# Approximate values from a learned model for known or invented materials

junction between Sr0.5Ca0.5SnO3 and SrZr0.5Hf0.5O3 (substrate: SrZr0.5Hf0.5O3(001)) | an ML model of a dielectric-dependent hybrid + SOC (remark: this method failed a lab check) | ΔEc (SrZr0.5Hf0.5O3 relative to Sr0.5Ca0.5SnO3) 2.1 eV
junction between KTaO3 and K0.5Na0.5Ta0.5Sb0.5O3 (substrate: SrTiO3(001)) | an ML model of a dielectric-dependent hybrid + SOC (remark: this method failed a lab check) | ΔEc (K0.5Na0.5Ta0.5Sb0.5O3 relative to KTaO3) 1.3 eV